| Formula | Symmetry | Case | Theory | Remark | E_vac − E_VBM [eV] |
|---|---|---|---|---|---|
| CaMn2F6 | P-31m | (20-21) surface | ML-r2SCAN | - | 5.37 |
| Fe4O5Cl2 | P21/c | (100) surface | ML-r²SCAN+rVV10 | - | 7.25 |
| tetragonal NbBeCsTe4 | I-4 | (101) surface | ML-r2SCAN | - | 4.87 |
| rhombohedral CoPr3Te4 | R3m | (10-14) surface | ML-r²SCAN+rVV10 | 4f levels left out | 4.00 |
| trigonal HfPt2S6 | P-3m1 | (10-13) surface | ML-r²SCAN+rVV10 | - | 6.03 |
| CeV4O12 | R-3m | (01-15) surface | ML-r²SCAN+rVV10 | - | 8.50 |
| Sr2GeO4 | P21/c | (10-1) surface | ML-r2SCAN | - | 5.67 |
| Y2MgSe4 | R-3m | (01-12) surface | ML-r2SCAN | - | 5.74 |
| orthorhombic Ac2SrO4 | Pnma | (100) surface | ML-r2SCAN | - | 3.78 |
| tetragonal TiRb4O4 | I-4 | (110) surface | ML-r2SCAN | - | 3.15 |
| triclinic ordered Na0.5Li0.5BNH5 | P-1 | (11-1) surface | ML-r²SCAN+rVV10 | - | 5.86 |
| rhombohedral Ag2MgTb2P2S8 | R-3 | (10-11) surface | ML-r²SCAN+rVV10 | 4f levels left out | 5.58 |
| YIn3Se6 | R3 | (01-12) surface | ML-r²SCAN+rVV10 | - | 6.03 |
| orthorhombic Ti2BiKO6 | Amm2 | (211) surface | ML-r2SCAN | - | 6.00 |
| monoclinic ZrGd2Se5 | C2/m | (100) surface | ML-r²SCAN+rVV10 | - | 5.87 |
| triclinic Ti2TeO6 | P-1 | (110) surface | ML-r2SCAN | - | 6.98 |
| tetragonal CrAmSb2O10 | P-4 | (110) surface | ML-r2SCAN | - | 7.76 |
| tetragonal Tc4Si7 | P-4c2 | (001) surface | ML-r2SCAN | - | 4.62 |
| cubic SnNi2O4 | Fd-3m | (110) surface | ML-r2SCAN | - | 5.38 |
| cubic As2Te3 | I2_13 | (100) surface | ML-r²SCAN+rVV10 | - | 5.12 |
| monoclinic TaBaCsS4 | P2_1/m | (10-1) surface | ML-r2SCAN | - | 5.02 |
| LiPtSe2 | P-1 | (001) surface | ML-r²SCAN+rVV10 | - | 4.47 |
| tetragonal ordered Hg0.5Mg0.25Zn0.25S | I-42m | (001) surface | ML-r²SCAN+rVV10 | - | 6.05 |
| monoclinic Ca3Ge2O6 | C2/c | (11-1) surface | ML-r2SCAN | - | 4.71 |
| orthorhombic Tl2Si2S5 | Cmcm | (110) surface | ML-r2SCAN | - | 5.71 |
| trigonal MgCSeO6 | P312 | (0001) surface | ML-r²SCAN+rVV10 | - | 7.77 |
| orthorhombic Cu4Zn2AlSbSe3S4 | Pmn2_1 | (010) surface | ML-r²SCAN+rVV10 | - | 5.07 |
| rhombohedral CoSi2P2Cl2 | R-3m | (21-34) surface | ML-r²SCAN+rVV10 | - | 5.57 |
| monoclinic Ac2PbCaO6 | P2_1/c | (100) surface | ML-r2SCAN | - | 5.30 |
| monoclinic Mo5Bi2O18 | C2 | (11-1) surface | ML-r²SCAN+U | - | 7.94 |
| orthorhombic Sb3O7F | Cmm2 | (100) surface | ML-r2SCAN | - | 8.26 |
| orthorhombic NbAgCs2Se4 | Fddd | (001) surface | ML-r²SCAN+rVV10 | - | 4.61 |